# Learned estimates of DFT results for possibly hypothetical materials (not simulated directly)

- SrO2 (No. 15), (111) facet, from the bulk band edges: ML-r²SCAN ionization energy 4.12 eV
- BaBeS2 (Pna21), (010) surface, from the bulk band edges: ML-HSE ionization energy 5.30 eV
- Sc6WO12 (No. 148), (0001) facet, from the bulk band edges: ML-r²SCAN ionization energy 7.02 eV
- Cd2Ge3O8 (No. 12), (31-1) facet, from the bulk band edges: ML-HSE ionization energy 8.18 eV
- Ca2Si5N8 (No. 31), (100) facet, from the bulk band edges: ML-HSE ionization energy 6.15 eV
- LiAsTeO6 (No. 113), (100) facet, from the bulk band edges: ML-HSE ionization energy 9.85 eV
- tetragonal Gd2Mo3O12, (101) facet, from the bulk band edges: ML-r²SCAN ionization energy 7.80 eV
- ScTaO2(SeO3)2 (No. 64), (110) facet, from the bulk band edges: ML-r²SCAN ionization energy 7.50 eV
- BaScAgS3 (No. 63), (130) facet, from the bulk band edges: ML-r²SCAN+rVV10 ionization energy 4.34 eV
- Ba2Cd(GaO3)2 (No. 12), (11-2) facet, from the bulk band edges: ML-HSE ionization energy 5.92 eV
- ZrSnO3 (No. 160), (10-14) facet, from the bulk band edges: ML-r²SCAN ionization energy 5.35 eV
- LiBiS2 (R-3), (4-1-32) surface, from the bulk band edges: ML-HSE ionization energy 5.45 eV
- C2H4CuF8O2 (No. 2), (010) facet, from the bulk band edges: ML-r²SCAN+rVV10 ionization energy 7.39 eV
- Ti4TaNbO13 (No. 115), (110) facet, from the bulk band edges: ML-HSE ionization energy 7.87 eV
- Li3SbSe3 (P213), (210) surface, from the bulk band edges: ML-HSE ionization energy 5.87 eV
- Na2NiTiO4 (No. 15), (100) facet, from the bulk band edges: ML-r²SCAN+U ionization energy 4.62 eV
- RbHgPO4 (Cmcm), (100) surface, from the bulk band edges: ML-r²SCAN ionization energy 6.46 eV
- ordered Si0.125SnGe0.875Se3 (No. 4), (100) facet, from the bulk band edges: ML-r²SCAN+rVV10 ionization energy 5.40 eV
- ZnAl2O4 (No. 74), (110) facet, from the bulk band edges: ML-r²SCAN ionization energy 6.22 eV
- LaTaO4 (No. 14), (001) facet, from the bulk band edges: ML-r²SCAN ionization energy 6.06 eV
- Ba2InAsO6 (Fm-3m), (110) surface, from the bulk band edges: ML-r²SCAN ionization energy 6.40 eV
- MgZn8As2Se6 (Imm2), (110) surface, from the bulk band edges: ML-r²SCAN+rVV10 ionization energy 5.51 eV
- HfGeO4 (Cmmm), (100) surface, from the bulk band edges: ML-r²SCAN ionization energy 7.96 eV
- CaYAuO2S (Cmcm), (001) surface, from the bulk band edges: ML-HSE ionization energy 5.54 eV
- U4TlCuO11 (I4/mmm), (112) surface, from the bulk band edges: ML-r²SCAN ionization energy 4.97 eV
- Bi4SnTe7 (No. 164), (10-11) facet, from the bulk band edges: ML-r²SCAN+rVV10 ionization energy 4.90 eV
- La2Ce2O7 (No. 57), (010) facet, from the bulk band edges: ML-HSE ionization energy 5.23 eV
- NdTmS3 (No. 11), (001) facet, from the bulk band edges: ML-r²SCAN (remark: 4f levels left out) ionization energy 5.37 eV
- In(IO3)3 (R-3), (10-11) surface, from the bulk band edges: ML-HSE ionization energy 8.19 eV
- BaTm2ZnO5 (No. 62), (001) facet, from the bulk band edges: ML-HSE (remark: 4f levels left out) ionization energy 4.88 eV
- Pt2P2S7 (No. 15), (100) facet, from the bulk band edges: ML-r²SCAN ionization energy 6.07 eV
- BaLaAgTe3 (No. 63), (130) facet, from the bulk band edges: ML-r²SCAN+rVV10 ionization energy 4.39 eV